Machine-learning estimates, not calculations

Crystal, Space group, Case, Functional, Remark, Result
YF3, Pnma, "Co on interstitial sites in charge state +1, orthorhombic", ML-estimated HSE06, -, migration barrier 1.37 eV
HfO2, Pca21, "N(i) in the +5 charge state, polar orthorhombic", surrogate HSE06, -, migration barrier 1.07 eV
alpha-Al2O3, -, nearest-neighbour pair of one Co atom in an interstitial position and the I_O substitutional defect, ML-predicted HSE06, -, energy released by the reaction I_O(+1) + Co_i(+3) → I_O–Co_i(+4) -0.74 eV
wurtzite GaN, P63mc, Cd atom occupying a Ga site beside Ag in place of one Ga atom, ML-estimated HSE06, shallow levels aren't counted, charge transition level (-1/-2) below the conduction band minimum 1.86 eV
α-quartz SiO2, -, complex of Mg on the Si site and interstitial O, surrogate HSE06, -, binding energy (positive if they attract) (between neutral defects) 2.5 eV
diamond cubic Si, Fd-3m, complex of Bi at a Si site and a Co_i interstitial, ML-predicted HSE06, -, binding energy (positive if they attract) (Bi_Si(+1) + Co_i(+1) → Bi_Si–Co_i(+2)) -0.42 eV
rutile TiO2, -, tungsten at a titanium site beside gallium at a titanium site, ML-estimated HSE06, -, complex binding energy with E_F at the host's own trapped hole's level 0.08 eV
wurtzite ZnO, -, first-neighbour pair formed by the I_O substitutional defect and Ni substituting for Zn, estimated HSE06, -, binding energy (attraction positive) for I_O(+1) + Ni_Zn(0) → I_O–Ni_Zn(+1) 0.35 eV
bulk 2H-MoS2, -, nearest-neighbour configuration of Mg substituting for Mo and P on the Mo sublattice, surrogate HSE06, -, "energy lowering upon pairing, Mg_Mo(-1) + P_Mo(-1) → Mg_Mo–P_Mo(-2) 0.4 eV"
zinc-blende InP, F-43m, "Na on In's site next to interstitial vanadium (V, which isn't a vacancy)", estimated HSE06 hybrid DFT, -, E_bind for (Na_In-vanadium_i)⁻ from Na_In²⁻ + vanadium_i⁺ (positive means attraction) 1.21 eV
3C-SiC, -, Ga substituting for C directly beside substitutional Sc on the C site, surrogate HSE06, -, binding energy (attraction positive) for Ga_C(-1) + Sc_C(+1) → Ga_C–Sc_C(0) 1.25 eV
rutile GeO2, P42/mnm, P on O's site next to interstitial K, surrogate HSE06, -, binding energy of the complex formed via P_O(+5) + K_i(+1) → P_O–K_i(+6) -1.15 eV
C, Fd-3m, Be_C-Cl_C complex, estimated HSE06, shallow levels aren't counted, +1/0 level relative to the VBM 2.34 eV
"SiGe, ordered as zinc blende (the real alloy is random)", -, nearest-neighbour pair of the Si interstitial and Se at a site normally held by Ge, surrogate HSE06, -, fixed-charge binding energy for Se_Ge(+1) + Si_i(0) → Se_Ge–Si_i(+1) 1.1 eV
Si2N2O, Cmc21, single Cr interstitial paired with a single Be atom replacing Si at nearest-neighbour distance, ML-HSE06, -, binding energy when E_F lies at the valence band's top 2.1 eV
bixbyite Sc2O3, -, Se occupying one O site and substitutional Sr on the Sc site side by side, ML-estimated HSE06, -, binding energy for all-neutral constituents 1.37 eV
zinc-blende GaAs, F-43m, "extra, interstitial chromium atom beside nickel in place of one gallium atom", surrogate HSE06, shallow levels aren't counted, +1/0 level relative to the VBM 0.39 eV
Ge, Fd-3m, "migration of interstitial Cu, diamond-cubic, charge 0", ML-predicted r2SCAN, -, activation energy for migration 0.11 eV
HfZrO4, Pc, "silicon replacing an oxygen atom next to strontium on the hafnium site, an ordered alloy", surrogate HSE06, -, binding energy (positive if they attract) (between neutral defects) 4.98 eV
wurtzite AlN, -, extra N atom between lattice sites as a nearest neighbour of Fe on the Al sublattice, estimated HSE06, -, E_B (neutral) 1.14 eV
bulk hexagonal BN, -, substitutional Si on the B site in the first coordination shell of a single Fe interstitial, ML-estimated HSE06, shallow levels aren't counted, ε(0/-1) − E_V 4.44 eV
CaF2, Fm-3m, tellurium substituting for fluorine beside aluminum substituting for calcium, ML-estimated HSE06, shallow levels aren't counted, +1/0 thermodynamic level (from VBM) 3.79 eV
β-Si3N4, -, Sn-on-Si substitution with Te occupying one N site as its nearest neighbour, surrogate HSE06, shallow levels aren't counted, transition level for +1/-1 relative to the VBM 3.19 eV
cubic ZnSe, -, nearest-neighbor pair of magnesium substituting for zinc and substitutional silver on the zinc sublattice, estimated HSE06, -, neutral complex dissociation energy 0.09 eV